cubic YMoO3 (#227), at T = 300 K; ML-r2SCAN+U; isochoric heat capacity: 2.56 MJ/(m³ K)
cubic Mg6PbO8 (#225), at T = 300 K; ML-r2SCAN+U; isochoric heat capacity: 2.97 MJ/(m³ K)